La4Mg5Sn6 in R3m, #160 / ML-r²SCAN / heat of formation -0.68 eV atom⁻¹